Compound, Space group, System, Theory, E_form [eV]
PbNi2V2O8, R-3, "neutral O vacancy, O-rich", ML-r²SCAN+U, 4.62
Fe2NiLi2O5, C2/m, "neutral oxygen vacancy (V_O), at the O-rich extreme", ML-r²SCAN+U, 4.11
Si3H5NO2SMg, P212121, "neutral nitrogen vacancy (V_N), at the N-rich extreme", ML-r²SCAN+rVV10, 4.52
MgWO3, C2/c, "neutral Mg vacancy, Mg-rich", ML-r²SCAN+U, 4.05
CuNi2Mo, I4/mmm, "neutral molybdenum vacancy (V_Mo), at the Mo-rich extreme", ML-DFT-r2SCAN, 1.31
Sn12Zn13Si16, Pm-3m, "neutral zinc vacancy (V_Zn), at the Zn-rich extreme", ML-DFT-r2SCAN, 0.31
Rh2As, P4/nmm, "neutral rhodium vacancy (V_Rh), at the Rh-rich extreme", ML-DFT-r2SCAN, 0.72
Co2MnB2, P-3m1, "neutral cobalt vacancy (V_Co), at the Co-rich extreme", ML-DFT-r2SCAN, 1.36
LiSrCaAlSbSe2, R-3m, "neutral Se vacancy, Se-rich", ML-DFT-r2SCAN, 5.16
CaY7Au2GeSn6As3, R3m, "neutral yttrium vacancy (V_Y), at the Y-rich extreme", ML-DFT-r2SCAN, 4.35
CuNiSnGeAs4, I-4m2, "neutral As vacancy, As-rich", ML-DFT-r2SCAN, 1.22
Gd3SiN4F, I4/mcm, "neutral N vacancy, N-rich", ML-DFT-r2SCAN, 3.98